Read every value below as a machine-learned estimate of what the stated method would give, not as a calculation or measurement. Some random noise has been added.

For the Bi(0001)/NiSi(011) interface after the addition of 7.6e14 fluorine atoms per square centimetre (remark: not checked against measurements), the estimated r2SCAN interfacial work of separation is 0.20 J/m2.
The estimated HSE06 number for the binding energy Eb for neutral pair from neutral constituents (> 0 is attractive) of the Mn_Si-Va_C complex in zinc-blende SiC is about 2.29 eV.
Turning to sulfur on a host lattice site at the junction of Lu$_{3}$Si$_{5}$ and Ge(100) (remark: an idealized interface), the estimated r2SCAN segregation energy (dopant energy at the best interface site minus that inside the semiconductor) amounts to -3.9 eV.
Result for tin at a site normally held by Ge at the interface of Ge(110) with an overlayer of Mo$_{3}$Ge (remark: an idealized interface), estimated r2SCAN level, interface segregation energy: -0.1 eV.
For a vacant site bordered by two C and two As in substitutional positions in α-germanium (remark: all defects neutral), we find the estimated HSE06 total vacancy-dopant binding energy to be about 3.8 eV.
If you need the film-substrate work of separation (including relaxation, with the impurity remaining on the surface where it is more stable) for Cu(001) deposited over chlorine at a dose of 1.1e15 cm^-2 on B-terminated TaB$_{2}$(0001) (remark: this method has passed no lab check, and failed one on pairs that react), estimated r²SCAN+rVV10 gives 0.8 J/m2.
Within estimated r²SCAN+rVV10, the work of separation (relaxed, with the impurity staying on whichever surface gives the lower energy) for La(111)/Ti$_{2}$N(101) with a sheet density of 4.4e14 boron atoms per cm² between film and substrate (remark: this method has passed no lab check, and failed one on pairs that react) comes to about 2.9 J/m2.
Using estimated r²SCAN+rVV10, we find that the film-substrate work of separation (including relaxation, with the impurity remaining on the surface where it is more stable) for Ni$_{2}$Si(210) covered first with 3.2e14 sulfur atoms per square centimetre and then with Sn(100) (remark: this method has passed no lab check, and failed one on pairs that react) is 1.2 J/m2.
For TiNi$_{3}$ (relaxed from COD 1010452) on Si(111) with gallium substituting for Si at the interface (remark: an idealized interface), estimated r2SCAN gives the segregation energy (dopant energy at the best interface site minus that inside the semiconductor) as -0.6 eV.
At the estimated HSE06 level, the E_b for neutral pair from neutral constituents (positive = bound) for Ga on Ce's site next to P on O's site in ceria (CeO2) (Fm-3m) is 4.01 eV.
As for a Be–Cl defect pair (BeAl–ClO) in alpha-Al2O3 (R-3c, no. 167), the binding energy (energy released on pairing) for neutral pair from neutral constituents with estimated HSE06 comes out at 7.3 eV.
Our estimated HSE06 estimate of the binding energy of the complex (isolated defects minus complex) for neutral defects for the (B(Si)–Se(Ge)) defect complex in zinc-blende SiGe (F-43m, atomically ordered alloy) is 1.2 eV.
